Surrogate-model predictions for materials that may not exist

When pyrite-type PtAs₂(100) contacted by hexagonal Ru₇B₃(112̄0) is calculated with ML-r2SCAN+rVV10 with HSE06 band edges (remark: this method failed a lab check), the Schottky barrier height for electrons is 0.27 eV.
When Mg3Pt5 (Cmmm) is calculated with ML-r2SCAN+rVV10, the shear modulus μ is 74 GPa.
When the 1T-TaS₂/ML HfSe₂ junction is calculated with ML-r2SCAN+rVV10 with HSE06 band edges (remark: this method failed a lab check), the Schottky barrier height for electrons is 0.46 eV.
When the (101) surface of TlGeCl₃ (P2₁/m, monoclinic) is calculated with ML-r²SCAN, the valence band maximum below the vacuum level is 6.54 eV.
We ran ML-r²SCAN on the (001) surface of Nb2AlGa (Pnma) and found that its E_surf is 2.04 J/m^2.
When Zr₀.₅₁Si₀.₂₃Hf₀.₂₁Y₀.₀₅O₁.₉₇₅ glass is calculated with ML-r2SCAN+rVV10 (remark: a learned potential made the glass), the formation energy is -3.51 eV atom⁻¹.
We ran ML-r2SCAN+rVV10 on Ge₀.₅P₀.₀₅Se₀.₂₉S₀.₁₆ glass (remark: a learned potential made the glass) and found that its elastic modulus (E) is 35.7 GPa.
We ran ML-HSE06 on C₁₀H₂₂CoTe₄O₁₆As₄ (P1̄, triclinic) and found that its predicted Eg is 3.38 eV.
When CuSb on amorphous HfO2 is calculated with ML-r²SCAN (remark: a learned potential made the glass; this method failed a lab check), the effective work function (EWF) is 4.61 eV.
We ran ML-r2SCAN+rVV10 with HSE06 band edges on Sb(0001) on Ta3N5(011) (pseudobrookite structure) and found that its Schottky barrier height for electrons is 0.06 eV.
When Ba₂YbAsO₆ (C2/c, monoclinic) is calculated with ML-r2SCAN and PBEsol+U, the εs is 21.1.
We ran ML-r2SCAN+rVV10 on Zr₀.₄₇Hf₀.₃₄Ti₀.₁₉O₂ glass (remark: a learned potential made the glass) and found that its mass per unit volume is 6.61 g/cm3.
We ran ML-r²SCAN on Rb₂LiAlAs₂ (Cmce, orthorhombic) and found that its E_f is -0.78 eV atom⁻¹.
When the point defect Si_V in Sr₂VN₃ (C2/c, monoclinic) is calculated with ML-r2SCAN with HSE06 band edges (remark: further charges may be stable), the E(0/-) - E_VBM is 0.60 eV.
We ran ML-r2SCAN on a learned potential's paths on Mn migration by the interstitial mechanism in La3Ti16Mn2Al16 (I4/mmm) (path: the easiest) and found that its migration energy is 0.76 eV.
We ran ML-r²SCAN on Ru at infinite dilution in Rh (Fm3̄m, cubic) and found that its enthalpy of solution from the pure element is 0.11 eV.